Machine-learning estimates, not calculations

[ML-estimated HSE06] 4H-SiC, Cu atom at an interstitial site in charge state 0: migration barrier = 1.22 eV
[surrogate r2SCAN] CdTe (F-43m), interstitial zirconium diffusion, zinc-blende, charge +1: migration barrier = 1.26 eV